Output of a DFT surrogate for known or invented materials (not first-principles results):

ML-r²SCAN predicts that the a-SiO$_{2}$/a-HfO$_{2}$ interface with Ac–P oxide interlayer (cation ratio 50:50) (remark: a learned potential made the glass; this method failed a lab check; the HfO2 is largely crystalline) has a Vth change of -0.501 V.
ML-r²SCAN gives the a-SiO$_{2}$/a-HfO$_{2}$ interface with Sr–Al oxide interlayer (cation ratio 75:25) (remark: a learned potential made the glass; this method failed a lab check; the HfO2 is largely crystalline) a Vth change of -0.889 V.
ML-r²SCAN gives amorphous SiO2/HfO2 with an oxide layer of 75% Zr and 25% Li (remark: a learned potential made the glass; this method failed a lab check; the HfO2 is largely crystalline) a Vth change of -0.362 V.
ML-r²SCAN predicts that the a-SiO$_{2}$/a-HfO$_{2}$ interface with Lu–Ba oxide interlayer (cation ratio 75:25) (remark: a learned potential made the glass; this method failed a lab check; the HfO2 is largely crystalline) has a Vth change of -0.580 V.
ML-r²SCAN gives the a-SiO$_{2}$/a-HfO$_{2}$ interface with In–Sr oxide interlayer (cation ratio 50:50) (remark: a learned potential made the glass; this method failed a lab check; the HfO2 is largely crystalline) a Vth change of -0.776 V.
ML-r²SCAN gives the a-SiO$_{2}$/a-HfO$_{2}$ interface with Ba–In oxide interlayer (cation ratio 50:50) (remark: a learned potential made the glass; this method failed a lab check; the HfO2 is largely crystalline) a Vth change of -0.909 V.
ML-r²SCAN gives the a-SiO$_{2}$/a-HfO$_{2}$ interface with W–Li oxide interlayer (cation ratio 75:25) (remark: a learned potential made the glass; this method failed a lab check; the HfO2 is largely crystalline) a Vth change of -0.494 V.
ML-r²SCAN gives the a-SiO$_{2}$/a-HfO$_{2}$ interface with Nb–Pb oxide interlayer (cation ratio 75:25) (remark: a learned potential made the glass; this method failed a lab check; the HfO2 is largely crystalline) a Vth change of -0.364 V.
ML-r²SCAN predicts that amorphous SiO2/HfO2 with an oxide layer of 50% Cs and 50% Mg (remark: a learned potential made the glass; this method failed a lab check; the HfO2 is largely crystalline) has a Vth change of -1.381 V.
ML-r²SCAN gives the a-SiO$_{2}$/a-HfO$_{2}$ interface with Ta–La oxide interlayer (cation ratio 75:25) (remark: a learned potential made the glass; this method failed a lab check; the HfO2 is largely crystalline) a Vth change of -0.264 V.
ML-r²SCAN predicts that (Al,Lu)O$_{x}$-inserted amorphous SiO$_{2}$/HfO$_{2}$ at a cation dose of 10.9×10¹⁴ cm⁻² (50% Al, 50% Lu) (remark: a learned potential made the glass; this method failed a lab check; the HfO2 is largely crystalline) has a Vth change of -0.091 V.
ML-r²SCAN gives the a-SiO$_{2}$/a-HfO$_{2}$ interface with Lu–Sr oxide interlayer (cation ratio 75:25) (remark: a learned potential made the glass; this method failed a lab check; the HfO2 is largely crystalline) a Vth change of -0.497 V.
ML-r²SCAN predicts that (Mg,Tm)O$_{x}$-inserted amorphous SiO$_{2}$/HfO$_{2}$ at a cation dose of 10.9×10¹⁴ cm⁻² (50% Mg, 50% Tm) (remark: a learned potential made the glass; this method failed a lab check; the HfO2 is largely crystalline) has a Vth change of -0.286 V.
ML-r²SCAN predicts that amorphous SiO2/HfO2 with an oxide layer of 75% Lu and 25% Te (remark: a learned potential made the glass; this method failed a lab check; the HfO2 is largely crystalline) has a Vth change of -0.321 V.
ML-r²SCAN predicts that amorphous SiO2/HfO2 with an oxide layer of 50% B and 50% Ta (remark: a learned potential made the glass; this method failed a lab check; the HfO2 is largely crystalline) has a Vth change of -0.218 V.
ML-r²SCAN gives the a-SiO$_{2}$/a-HfO$_{2}$ interface with Tm–Ti oxide interlayer (cation ratio 50:50) (remark: a learned potential made the glass; this method failed a lab check; the HfO2 is largely crystalline) a Vth change of -0.104 V.
ML-r²SCAN predicts that the a-SiO$_{2}$/a-HfO$_{2}$ interface with Rb–Sm oxide interlayer (cation ratio 50:50) (remark: a learned potential made the glass; this method failed a lab check; the HfO2 is largely crystalline) has a Vth change of -1.257 V.
ML-r²SCAN predicts that the a-SiO$_{2}$/a-HfO$_{2}$ interface with Dy–Ta oxide interlayer (cation ratio 50:50) (remark: a learned potential made the glass; this method failed a lab check; the HfO2 is largely crystalline) has a Vth change of -0.175 V.
ML-r²SCAN gives the a-SiO$_{2}$/a-HfO$_{2}$ interface with Nb–Ta oxide interlayer (cation ratio 75:25) (remark: a learned potential made the glass; this method failed a lab check; the HfO2 is largely crystalline) a Vth change of -0.232 V.
ML-r²SCAN gives amorphous SiO2/HfO2 with an oxide layer of Ce, at 10.9×10¹⁴ cations/cm² (remark: a learned potential made the glass; this method failed a lab check; the HfO2 is largely crystalline) a Vth change of -0.486 V.
ML-r²SCAN predicts that a-SiO$_{2}$/WO_x/a-HfO$_{2}$ (remark: a learned potential made the glass; this method failed a lab check; the HfO2 is largely crystalline) has a Vth change of -0.222 V.
ML-r²SCAN predicts that the a-SiO$_{2}$/a-HfO$_{2}$ interface with Y–Ta oxide interlayer (cation ratio 75:25) (remark: a learned potential made the glass; this method failed a lab check; the HfO2 is largely crystalline) has a Vth change of -0.284 V.
ML-r²SCAN predicts that amorphous SiO2/HfO2 with an oxide layer of 75% Sn and 25% Nd (remark: a learned potential made the glass; this method failed a lab check; the HfO2 is largely crystalline) has a Vth change of -0.168 V.
ML-r²SCAN gives the a-SiO$_{2}$/a-HfO$_{2}$ interface with Mg–Al oxide interlayer (cation ratio 75:25) (remark: a learned potential made the glass; this method failed a lab check; the HfO2 is largely crystalline) a Vth change of -0.254 V.